1. Si16.3Sc13.6Ta4.9O65.2 glass: an ML model of a learned potential specific mass 3.6 g cm⁻³
2. Al29.5Si12.6O34.7N23.2 glass: an ML model of a learned potential specific mass 2.9 g cm⁻³
3. Al23.8Si7.7Sc6.9O61.5 glass: an ML model of a learned potential specific mass 2.9 g cm⁻³
4. La21.9Si12.6Al7.6O34.7N23.2 glass: an ML model of a learned potential specific mass 5.0 g cm⁻³